Surrogate-model predictions

Si2N2O (Cmc21), Ag on Si's site next to interstitial vanadium (V, which isn't a vacancy)
functional: ML-hybrid DFT (HSE06)
binding energy (energy released on pairing) for Ag_{Si}^{3-} + vanadium_{i}^{+} -> (Ag_{Si}–vanadium_{i})^{2-}: 3.27 eV

rutile SnO2 (P4_2/mnm), niobium at the tin position neighboring phosphorus at the oxygen position
functional: estimated hybrid DFT (HSE06)
binding energy (energy released on pairing) for Nb_{Sn}^{+} + P_{O}^{0} -> (Nb_{Sn}–P_{O})^{+}: 0.24 eV

zinc-blende ZnS (F-43m), Nb on Zn's site next to interstitial C
functional: ML-hybrid DFT (HSE06)
binding energy (energy released on pairing) for Nb_{Zn}^{+} + C_{i}^{+} -> (Nb_{Zn}–C_{i})^{2+}: -0.1 eV

GaSb-I, aluminum at the gallium position neighboring interstitial copper
functional: ML-estimated hybrid DFT (HSE06)
binding energy (energy released on pairing) for p-type limit, EF = Ev: 0.04 eV

CuAu-I ordered InGaAs2 (P-4m2), Si on In's site next to interstitial C, an ordered alloy
functional: estimated hybrid DFT (HSE06)
binding energy (energy released on pairing) for neutral pair from neutral constituents: 0.67 eV

HfZrO4 (Pc), Ca on Zr's site next to interstitial H, an ordered alloy
functional: ML-hybrid DFT (HSE06)
binding energy (energy released on pairing) for neutral pair from neutral constituents: 4.3 eV

bixbyite In2O3, hafnium at the indium position neighboring potassium at the indium position
functional: ML-estimated hybrid DFT (HSE06)
binding energy (energy released on pairing) for Hf_{In}^{+} + K_{In}^{-} -> (Hf_{In}–K_{In})^{0}: 0.69 eV

argutite (GeO2), nitrogen at the oxygen position neighboring interstitial fluorine
functional: surrogate hybrid DFT (HSE06)
binding energy (energy released on pairing) for p-type limit, EF = Ev: 1.68 eV

2H-AlN, barium at the aluminum position neighboring interstitial manganese
functional: estimated hybrid DFT (HSE06)
binding energy (energy released on pairing) for EF = Ev + Eg/2: 1.15 eV

β-Si3N4 (P6_3/m), silver at the silicon position neighboring magnesium at the silicon position
functional: ML-estimated hybrid DFT (HSE06)
binding energy (energy released on pairing) for EF = Ev + Eg/2: -1.29 eV

4H-SiC (P6_3mc), nickel at the silicon position neighboring strontium at the carbon position
functional: surrogate hybrid DFT (HSE06)
binding energy (energy released on pairing) for Ni_{Si}^{0} + Sr_{C}^{4+} -> (Ni_{Si}–Sr_{C})^{4+}: 2.32 eV

monoclinic HfO2, lanthanum at the hafnium position neighboring an oxygen self-interstitial
functional: estimated hybrid DFT (HSE06)
binding energy (energy released on pairing) for EF = Ev + Eg/2: 0.17 eV